{"formula": "La0.5Y0.5Al0.25Ga0.75O3/LaYO3 on K0.5Ag0.5NbO3(001)", "xc": "an ML model of a dielectric-dependent hybrid with spin–orbit coupling", "remark": "this method failed a lab check", "conduction band offset ΔE_c (positive if lower in La0.5Y0.5Al0.25Ga0.75O3) [eV]": 0.89}
{"formula": "β-Al0.25In0.5Ga1.25O3/β-Al1.25In0.5Ga0.25O3 interface, (−201) orientation, at the in-plane lattice constant of β-Al0.25Ga1.75O3", "xc": "an ML model of a dielectric-dependent hybrid with spin–orbit coupling", "remark": "this method failed a lab check", "conduction band offset ΔE_c (positive if lower in β-Al0.25In0.5Ga1.25O3) [eV]": 0.67}
{"formula": "La0.5Bi0.5Sc0.5Y0.5O3/strontium stannate interface, (001) orientation, at the in-plane lattice constant of SrHf0.5Ge0.5O3", "xc": "an ML model of a dielectric-dependent hybrid with spin–orbit coupling", "remark": "this method failed a lab check", "conduction band offset ΔE_c (positive if lower in La0.5Bi0.5Sc0.5Y0.5O3) [eV]": -1.02}
{"formula": "BaHf0.75Ge0.25O3/Ba0.5Sr0.5TiO3 interface, (001) orientation, at the in-plane lattice constant of PbHfO3", "xc": "an ML model of a dielectric-dependent hybrid with spin–orbit coupling", "remark": "this method failed a lab check", "conduction band offset ΔE_c (positive if lower in BaHf0.75Ge0.25O3) [eV]": -2.16}